Machine-learning estimates, not calculations

## α-quartz silica, F-Na pair (F_i–Na_i)
ML-HSE06 results
association energy for neutral pair from neutral constituents (positive means attraction): 6.76 eV

## rutile germanium dioxide, Hf-Sb pair (Hf_Ge–Sb_Ge)
ML-estimated HSE06 results
association energy for Hf_Ge[0] + Sb_Ge[+] -> (Hf_Ge–Sb_Ge)[+] (positive means attraction): 0.04 eV

## carbon (C) (No. 227), Mg-Pt pair (Mg_C–Pt_C)
ML-estimated HSE06 results
association energy for Mg_C[0] + Pt_C[0] -> (Mg_C–Pt_C)[0] (positive means attraction): 6.3 eV

## IGZO (InGaZnO4) (No. 10), Sn-Ti pair (Sn_In–Ti_Zn), long-range-ordered alloy
surrogate HSE06 results
association energy for Sn_In[+] + Ti_Zn[2+] -> (Sn_In–Ti_Zn)[3+] (positive means attraction): -0.57 eV

## gallium nitride (GaN), As-S pair (As_Ga–S_N)
surrogate HSE06 results
association energy for As_Ga[2+] + S_N[+] -> (As_Ga–S_N)[3+] (positive means attraction): -1.3 eV

## 4H-silicon carbide, Cl-vacancy pair (Cl_Si–V_Si)
ML-HSE06 results
association energy for Fermi level at the conduction band minimum (positive means attraction): 1.41 eV

## theta-alumina, vacancy-vacancy pair (V_Al–V_Al)
estimated HSE06 results
association energy for V_Al[3-] + V_Al[2-] -> (V_Al–V_Al)[5-] (positive means attraction): -1.39 eV

## β-gallium oxide (No. 12), S-Sr pair (S_O–Sr_Ga)
estimated HSE06 results
association energy for S_O[2+] + Sr_Ga[-] -> (S_O–Sr_Ga)[+] (positive means attraction): 1.1 eV

## 2H-MoS2 (P63/mmc), Al on Mo's site next to Sr on Mo's site
ML-predicted HSE06 results
association energy for Al_Mo[2-] + Sr_Mo[-] -> (Al_Mo–Sr_Mo)[3-] (positive means attraction): 0.55 eV

## zinc oxide (ZnO), Ta-Te pair (Ta_Zn–Te_O)
estimated HSE06 results
association energy for Ta_Zn[3+] + Te_O[0] -> (Ta_Zn–Te_O)[3+] (positive means attraction): 0.1 eV

## baddeleyite-type hafnium oxide, Si-vacancy pair (Si_O–V_Hf)
ML-estimated HSE06 results
association energy for Fermi level in the middle of the gap (positive means attraction): 6.22 eV

## HfZrO4 (Pc), B on Zr's site next to F on O's site, an ordered alloy
estimated HSE06 results
association energy for Fermi level at the conduction band minimum (positive means attraction): 0.93 eV

## hexagonal boron nitride, As-Ni pair (As_B–Ni_i)
estimated HSE06 results
association energy for neutral pair from neutral constituents (positive means attraction): 1.57 eV

## baddeleyite (zirconia), In-Te pair (In_Zr–Te_O)
estimated HSE06 results
association energy for In_Zr[-] + Te_O[6+] -> (In_Zr–Te_O)[5+] (positive means attraction): 1.88 eV

## rhombohedral LaAlO3 (R-3c), Mg on Al's site next to Se on O's site
ML-predicted HSE06 results
association energy for Mg_Al[-] + Se_O[0] -> (Mg_Al–Se_O)[-] (positive means attraction): 0.09 eV

## aluminum nitride (AlN), C-Mo pair (C_N–Mo_Al)
ML-estimated HSE06 results
association energy for C_N[-] + Mo_Al[+] -> (C_N–Mo_Al)[0] (positive means attraction): 1.46 eV